Values estimated by a neural network for materials that may not exist (not first-principles results)

ML-r²SCAN predicts that CuAsSe [#12] has a Fermi-level density of states of 0.278 per eV per atom.

ML-r²SCAN predicts that Y4InGaO [#139] has a Fermi-level density of states of 0.205 per eV per atom.

ML-r²SCAN gives CuAl5 [#164] a Fermi-level density of states of 0.343 per eV per atom.

ML-r²SCAN gives LaIr2Pt2 [I4/mmm] a Fermi-level density of states of 0.613 per eV per atom.